Sc(0001)–single-layer phosphorene interface | ML-r²SCAN+rVV10 | unrelaxed work of separation 4.81 J/m²
SiGeP4Os (P-1) | ML-HSE06 | predicted band gap 1.00 eV